{"compound": "Rh3Ru8Ga5Cr2Mn2", "space_group": "R-3m, #166", "method": "ML-r²SCAN", "bulk modulus B_0 [GPa]": 227}
{"compound": "NiH25C26N9O14", "space_group": "Cmm2, #35", "method": "ML-r²SCAN+rVV10", "formation energy from the elements [eV per atom]": -0.4}